Estimates, from a fitted model

Columns: ML-estimated Poisson's ratio ν; ML-estimated volume per atom [Å^3]; ML-estimated modulus of compression [GPa]; ML-estimated polycrystalline Young's modulus [GPa]
Nb0.7468Zr0.0152B2 = 0.19, 9.11, 257, 510
Ba0.25Sr0.75Br2 = 0.32, 33.4, 26.2, 29.9
SrCo1.91Ni0.09As2 = 0.28, 18.26, 65, 94
CrAg2Co = 0.34, 15.06, 108, 111
BaAl2Fe2O7 (I4/mmm, no. 139) = 0.32, 14.04, 102, 116
DyMn3 (I4/mmm, no. 139) = 0.22, 17.04, 78, 125
EuCo1.5Ni0.5As2 = 0.26, 17.22, 53, 100
AuSb4 = 0.31, 27.8, 56, 60
Pr2SrB2O7 (I4/mmm, no. 139) = 0.30, 12.86, 111, 126
Cr2O (Pn-3m) = 0.31, 10.70, 188, 213
Ba2BIN2 = 0.35, 26.8, 38.6, 33.1